These calculated values have been blurred a little, so none is exact.

Evaluating the segregation energy (from the interior of GaAs) for Fe in place of Ga or In at the interface of In0.25Ga0.75As on GaAs(001) (1.56×10¹⁴ per cm²) with approximate r²SCAN gives about -0.1 eV.
The entry for antimony substituted for arsenic at the interface of AlAs grown on GaAs(001) (sheet concentration of 0.78×10¹⁴ atoms/cm²) records the approximate r²SCAN segregation energy (from the interior of AlAs) as about -0.36 eV.
The segregation energy (from the interior of Ge) that approximate HSE06 assigns to substitutional Sn on Ge or Si sites at the Ge/Si0.25Ge0.75(001) interface (sheet concentration of 1.59×10¹⁴ atoms/cm²) (remark: the alloy is an ordered stand-in) is -0.01 eV.
The approximate r²SCAN segregation energy (from the interior of Si) for phosphorus occupying Ge or Si lattice sites at the interface of germanium on (110)-oriented silicon (sheet concentration of 0.8×10¹⁴ atoms/cm²) is about 0.04 eV.
For the segregation energy (from the interior of In0.5Al0.5P) for bismuth substituted for phosphorus at the interface of In0.5Al0.5P grown on In0.5Ga0.5P(001) (sheet concentration of 0.78×10¹⁴ atoms/cm²), the approximate r²SCAN value is -0.19 eV.
Turning to Sb in place of N at the interface of AlN on GaN(0001) (2.85×10¹⁴ per cm²), the approximate HSE06 segregation energy (from the interior of GaN) amounts to -0.03 eV.
Within approximate HSE06, the segregation energy (from the interior of Si0.5Ge0.5) for the Si0.5Ge0.5/Si(111) heterojunction with Mg on an interfacial Ge or Si site (sheet concentration of 1.95×10¹⁴ atoms/cm²) (remark: the alloy is an ordered stand-in) comes to about 0.04 eV.
Modelling Sn_Ge or Sn_Si at the Si0.5Ge0.5/Ge(001) heterointerface (sheet concentration of 0.78×10¹⁴ atoms/cm²) (remark: the alloy is an ordered stand-in) with approximate r²SCAN, one finds that the segregation energy (from the interior of Ge) is about -0.09 eV.
In the case of Zn in place of Ge or Si at the interface of Ge on Si0.25Ge0.75(001) (1.59×10¹⁴ per cm²) (remark: the alloy is an ordered stand-in), the segregation energy (from the interior of Si0.25Ge0.75) from approximate r²SCAN is -0.2 eV.
System: selenium occupying Ge or Si lattice sites at the interface of germanium on (001)-oriented silicon (sheet concentration of 1.69×10¹⁴ atoms/cm²); functional: approximate HSE06; segregation energy (from the interior of Ge): about -0.12 eV.
According to approximate r²SCAN, the segregation energy (from the interior of Si0.75Ge0.25) for Al in place of Ge or Si at the interface of Si0.75Ge0.25 on Si(001) (0.84×10¹⁴ per cm²) (remark: the alloy is an ordered stand-in) equals -0.01 eV.
For reference, the approximate r²SCAN segregation energy (from the interior of Ge) for O as an interstitial at the interface of GaAs on Ge(001) (1.55×10¹⁴ per cm²) (remark: a nearly equal site gives another shift) is -0.10 eV.
Checked the approximate r²SCAN segregation energy (from the interior of Si0.75Ge0.25) for Li in an interfacial interstitial site of the Si0.75Ge0.25/Si(001) heterostructure (sheet concentration of 0.84×10¹⁴ atoms/cm²) (remark: the alloy is an ordered stand-in) and got 0.0 eV.
Estimated segregation energy (from the interior of Si0.75Ge0.25) for Li in an interfacial interstitial site of the Si0.75Ge0.25/Si(110) heterostructure (sheet concentration of 0.6×10¹⁴ atoms/cm²) (remark: the alloy is an ordered stand-in) (approximate r²SCAN): -0.03 eV.
The segregation energy (from the interior of Si) that approximate r²SCAN assigns to sulfur occupying Ge or Si lattice sites at the interface of germanium on (110)-oriented silicon (sheet concentration of 0.8×10¹⁴ atoms/cm²) is -0.14 eV.
